# Estimates from a network trained on simulations for known or invented materials (not first-principles results)

Crystal	Space group	Functional	Debye temperature [K]
monoclinic Ra2Fe2Pt4O13 (radium iron platinum oxide)	P2_1/m, #11	ML-r²SCAN+U	346
monoclinic Sc3Nb3AsPt	Pm, #6	ML-DFT (r2SCAN)	343
tetragonal Fe2PdS4 (iron palladium sulfide)	P4_122, #91	ML-r²SCAN+rVV10	301
orthorhombic B12SbP	Pnma, #62	ML-r²SCAN+rVV10	965
spinel Ni3S4	-	ML-DFT (r2SCAN)	439
orthorhombic Tc-Co-Al compound Tc2Co3Al	Cmmm, #65	ML-DFT (r2SCAN)	498
Y2HfO5	Pnma	ML-DFT (r2SCAN)	480
V2Hg3BiH2O10	C2/c	ML-r²SCAN+rVV10	234
triclinic N6H8O6Te	P-1, #2	ML-r²SCAN+rVV10	306
orthorhombic La-Ag-Mo-Ir compound La5AgMo6Ir4	P2_12_12, #18	ML-DFT (r2SCAN)	234
monoclinic Nd-Pd-Pb compound Nd2PdPb	P2_1/c, #14	ML-DFT (r2SCAN)	177
monoclinic RbSmBeF6 (rubidium samarium beryllium fluoride)	P2_1/m, #11	ML-DFT (r2SCAN)	335
Ta2Rh3Al3	Pmmm	ML-DFT (r2SCAN)	383
tetragonal HfZr2Mn4Fe4Ru	P4/mmm, #123	ML-DFT (r2SCAN)	375
orthorhombic LiFe2Co2B (lithium iron cobalt boride)	Cmm2, #35	ML-DFT (r2SCAN)	503
tetragonal CaPdAgSb2 (calcium palladium silver antimonide)	P4/nmm, #129	ML-r²SCAN+rVV10	183
tetragonal Ca-La-Pt compound Ca4LaPt5	P4/mmm, #123	ML-DFT (r2SCAN)	213
Ga3Fe2Ni5O10	C2/c	ML-r²SCAN+U	538
monoclinic Y-Ta-Fe-Rh compound Y5Ta2Fe8Rh	C2, #5	ML-DFT (r2SCAN)	309
LaMg3Sn2	C2/m	ML-DFT (r2SCAN)	249
orthorhombic Ca2Ba2Ge3 (calcium barium germanide)	Cmcm, #63	ML-DFT (r2SCAN)	251
tetragonal Sr-Ni-In-Sn compound SrNi2InSn	I4mm, #107	ML-DFT (r2SCAN)	218
orthorhombic MoWO2 (molybdenum tungsten oxide)	Fmmm, #69	ML-r²SCAN+U	384
monoclinic P14H18Ag2Br4N2	P2_1/c, #14	ML-r²SCAN+rVV10	209
tetragonal Sr7CaCu4N8 (strontium calcium copper nitride)	I4/mmm, #139	ML-DFT (r2SCAN)	385
orthorhombic Ba2SrFe2Ge2 (barium strontium iron germanide)	Immm, #71	ML-DFT (r2SCAN)	167
Ni3CrGa4	R3	ML-DFT (r2SCAN)	405
PdAu4Bi	P2/c	ML-DFT (r2SCAN)	133
orthorhombic GePS4	Pmc2_1, #26	ML-DFT (r2SCAN)	224
AgCu4	I4/m	ML-DFT (r2SCAN)	301
ZrTiSb2	P21	ML-DFT (r2SCAN)	336
Mn6Fe4Pd8Pt	C2/m	ML-DFT (r2SCAN)	349